| crystal | symmetry | functional | result |
|---|---|---|---|
| As2Be2LiRb | No. 7 | ML-r2SCAN meta-GGA | r2SCAN gap without the coupling 1.72 eV |
| Bi6Fe4In9La6Pd5 | No. 25 | ML-r2SCAN meta-GGA | states at the Fermi level 0.360 per eV per atom |
| As2CaGa2 | No. 194 | ML-r2SCAN meta-GGA | vibrational free energy (600 K) -159 meV/atom |
| AcBaNO | No. 29 | ML-r2SCAN meta-GGA | largest longitudinal e 2.59 C/m² |